Learned estimates of DFT results.

We ran ML-BEEF-vdW, on RPBE's structures on the (211) face of VFe₂Ni [F4̄3m] and found that its BEEF-vdW sulfur adsorption energy E_ads is -2.8 eV.